Predictions of a model fitted to DFT for known or invented materials (not calculations)

* I4/mmm WSi2 (101)/P2_1/m HfSe3 (10-1) interface, lattice match 2: ML-r²SCAN+rVV10 with HSE06 band edges (remark: this method failed a lab check) n-type Schottky barrier height 0.6 eV
* Cmcm ScGe2 (010)/I-42d AgGaSe2 (101) interface: ML-r²SCAN+rVV10 with HSE06 band edges (remark: this method failed a lab check) n-type Schottky barrier height 0.2 eV
* P4/mmm TiAlN2 (001) [rock salt (100)]/R-3m Ba3P2O8 (0001) interface: ML-r²SCAN+rVV10 with HSE06 band edges (remark: this method failed a lab check) n-type Schottky barrier height 1.1 eV
* Fm-3m Co (100)/F-43m YNiBi (100) interface: ML-r²SCAN+rVV10 with HSE06 band edges (remark: this method failed a lab check) n-type Schottky barrier height 0.2 eV
* P6_3/mmc V2AlC (0001)/F-43m CdS (110) interface: ML-r²SCAN+rVV10 with HSE06 band edges (remark: this method failed a lab check) n-type Schottky barrier height -0.1 eV
* Pm-3m TiTc (100)/I4_1/a BaWO4 (112) interface: ML-r²SCAN+rVV10 with HSE06 band edges (remark: this method failed a lab check) n-type Schottky barrier height 1.3 eV
* Fm-3m VN (100)/Pnma P2O5 (100) interface: ML-r²SCAN+rVV10 with HSE06 band edges (remark: this method failed a lab check) n-type Schottky barrier height 0.6 eV
* Cmcm Hf3AlN (001)/R3m MoS2 (0001) interface: ML-r²SCAN+rVV10 with HSE06 band edges (remark: this method failed a lab check) n-type Schottky barrier height 0.6 eV
* Pm-3m MgAg (100)/P4/nmm LaCuOSe (102) interface: ML-r²SCAN+rVV10 with HSE06 band edges (remark: this method failed a lab check) n-type Schottky barrier height 1.2 eV
* Pm-3m Ni3Si(111) on P-3m1 CaAl2C2(0001): ML-r²SCAN+rVV10 with HSE06 band edges (remark: this method failed a lab check) n-type Schottky barrier height 1.2 eV
* Fd-3m YNi2 (110)/P6_3mc BeO (11-20) interface: ML-r²SCAN+rVV10 with HSE06 band edges (remark: this method failed a lab check) n-type Schottky barrier height 4.5 eV
* I4_1/amd YSi2 (001)/P4/nmm Ba2OTe (001) interface: ML-r²SCAN+rVV10 with HSE06 band edges (remark: this method failed a lab check) n-type Schottky barrier height 1.2 eV